* PbTi$_{0.75}$Zr$_{0.25}$O$_{3}$/LaScO$_{3}$ heterostructure (substrate: SrTiO$_{3}$(001)): an ML model of a dielectric-dependent hybrid + SOC (remark: this method failed a lab check) hole barrier from the first layer into the second 1.0 eV
* β-In$_{0.5}$Al$_{0.5}$GaO$_{3}$/β-Ga$_{1.5}$In$_{0.5}$O$_{3}$ heterostructure (substrate: β-In$_{0.25}$Ga$_{1.75}$O$_{3}$(001)): an ML model of a dielectric-dependent hybrid + SOC (remark: this method failed a lab check) hole barrier from the first layer into the second 0.1 eV
* β-Al$_{0.5}$In$_{0.25}$Ga$_{1.25}$O$_{3}$/β-In$_{0.5}$Al$_{1.5}$O$_{3}$ heterostructure (substrate: β-Ga$_{2}$O$_{3}$(001)): an ML model of a dielectric-dependent hybrid + SOC (remark: this method failed a lab check) hole barrier from the first layer into the second 0.3 eV
* KTaO3/SrHfO3 on Sr0.5Pb0.5Sn0.75Ti0.25O3(001): an ML model of a dielectric-dependent hybrid + SOC (remark: this method failed a lab check) hole barrier from the first layer into the second 0.3 eV
* β-Ga$_{1.25}$Al$_{0.75}$O$_{3}$/β-Ga$_{1.75}$In$_{0.25}$O$_{3}$ heterostructure (substrate: β-AlIn$_{0.25}$Ga$_{0.75}$O$_{3}$(010)): an ML model of a dielectric-dependent hybrid + SOC (remark: this method failed a lab check) hole barrier from the first layer into the second 0.0 eV
* PbSnO3/NaTa0.5Nb0.5O3 on BaSnO3(001): an ML model of a dielectric-dependent hybrid + SOC (remark: this method failed a lab check) hole barrier from the first layer into the second 0.3 eV
* SrSn$_{0.75}$Hf$_{0.25}$O$_{3}$/Ca$_{0.5}$Sr$_{0.5}$ZrO$_{3}$ heterostructure (substrate: Ba$_{0.5}$Ca$_{0.5}$Zr$_{0.25}$Hf$_{0.75}$O$_{3}$(001)): an ML model of a dielectric-dependent hybrid + SOC (remark: this method failed a lab check) hole barrier from the first layer into the second -0.1 eV
* KSb$_{0.5}$Ta$_{0.5}$O$_{3}$/SrHf$_{0.25}$Zr$_{0.75}$O$_{3}$ heterostructure (substrate: LaGaO$_{3}$(001)): an ML model of a dielectric-dependent hybrid + SOC (remark: this method failed a lab check) hole barrier from the first layer into the second -0.3 eV